Calculated results with some random noise added

When a vacancy of O next to a vacancy of O in HfO2 in Pca21 is calculated with approximate HSE06, the association energy (Fermi level at the conduction band minimum, > 0 is attractive) is 0.75 eV.

We ran approximate HSE06 on an Al-on-Si substitution complexed with a H interstitial (Al<sub>Si</sub>–H<sub>i</sub>) in quartz (SiO<sub>2</sub>) in P3<sub>2</sub>21 and found that its association energy (Al<sub>Si</sub><sup>-</sup> + H<sub>i</sub><sup>+</sup> ⇌ (Al<sub>Si</sub>-H<sub>i</sub>)<sup>0</sup>, > 0 is attractive) is 1.5 eV.

We ran approximate HSE06 on a S-on-N substitution complexed with a Sn-on-Ga substitution (S<sub>N</sub>–Sn<sub>Ga</sub>) in alpha-GaN and found that its association energy (S<sub>N</sub><sup>+</sup> + Sn<sub>Ga</sub><sup>+</sup> ⇌ (S<sub>N</sub>-Sn<sub>Ga</sub>)<sup>2+</sup>, > 0 is attractive) is -1.05 eV.